Predictions of a model fitted to DFT for known or invented materials (not calculations).

amorphous As₆₁Sb₁₄Te₂₂Se₃ (at.%) | ML-r2SCAN with HSE06's shift (remark: a learned potential made the glass; this method failed a lab check) | estimated optical gap E_opt from Tauc extrapolation 0.6 eV
Y₂Ge₃Si₂ (C2/m), (101) face | ML-r²SCAN | work function 4.0 eV
amorphous Al₀.₆₅Hf₀.₃₅O₁.₀₂N₀.₄₄ | ML-r2SCAN+rVV10 (remark: a learned potential made the glass) | formation energy E_f -2.8 eV atom⁻¹
Nb₂CuSe₄ bilayer | ML-r2SCAN+rVV10 (remark: this method failed a lab check) | separation work 0.40 J/m²
TiP–diamond(110) interface | ML-r2SCAN with HSE06 band edges (remark: this method failed a lab check) | electron Schottky barrier 4.3 eV
PbNd6O4(PO4)4 (P-1) | ML-HSE06 | electronic part of the relative permittivity (εel) 3.4
C₁₈H₁₅FN₂O₂ (P1̄) | ML-r2SCAN+rVV10 | shear modulus 5 GPa
Sr₂SnGeN₄ (I4̄) | ML-evGW0 | estimated bandgap 3.3 eV
amorphous (In₂O₃)₀.₂₄₈(Nb₂O₅)₀.₂₁₂(SnO₂)₀.₃₀₇(SiO₂)₀.₂₃₄ | ML-r²SCAN (remark: a learned potential made the glass) | ε(0) 15
NaMgAlB₁₄C₆N₈ (P3) | ML-HSE06 | estimated bandgap 1.5 eV
Ba₃Ti₂Nd₆O₁₆ (P1̄), neutral Nd-site vacancy, μ_Nd at the Nd-rich limit | ML-r²SCAN | energy of formation 11.6 eV
SrSm₂ZnO₅ (I4/mcm) | ML-HSE06 | electronic part of the relative permittivity (εel) 4.0
Ba₁₂Y₈Zr₅ (Cmm2) | ML-vdW-DF3-opt2 | formation energy 0.1 eV atom⁻¹
BiCrSe2 (P21/m) | ML-r2SCAN+rVV10 | shear modulus 20 GPa
amorphous (Al₂O₃)₀.₃₁₆(GeO₂)₀.₄₈₇(TiO₂)₀.₁₉₇ | ML-r²SCAN (remark: a learned potential made the glass) | ε(0) 10
Ba₂LuGaSe₅ (Cmc2₁) | ML-HSE06 with spin-orbit coupling | estimated bandgap 1.8 eV
amorphous (Ta₂O₅)₀.₃₃₃(SiO₂)₀.₄₈(MgO)₀.₁₈₇ | an ML model of a learned potential | volumetric mass density 5.0 g/cm^3
Sn₁₄Mo₂₈H₁₅F₁₅ (P1̄) | ML-r2SCAN+rVV10 | estimated bandgap 0.0 eV
NbS₃ (P1̄), F-on-S substitution, at the defect's most favorable μ limit | ML-r2SCAN+rVV10 with HSE06 band edges (remark: further charges may be stable) | defect formation energy E^f for a mid-gap Fermi level 1.0 eV
Mn₄Ti₃Ge₂O₁₈ (Cmce) | ML-r2SCAN+U | bulk elastic modulus 215 GPa
amorphous SiO₂/HfO₂ with a mixed-oxide dipole layer (75% Mg, 25% Sc) | ML-r²SCAN (remark: a learned potential made the glass; this method failed a lab check; the HfO2 is largely crystalline) | threshold voltage shift ΔVth -0.31 V
Hf₃Cu₄Ge₂ (P6̄2m) | ML-PBEsol + spin-orbit coupling | intrinsic resistivity at 300 K 65 μΩ-cm
SrCa₂Y₈Ga₇Au (P3m1), neutral Ga-site vacancy, μ_Ga at the Ga-rich limit | ML-r²SCAN | energy of formation 2.0 eV
Y₅Si₃–diamond(110) interface | ML-r²SCAN | γ_int 3.7 J/m²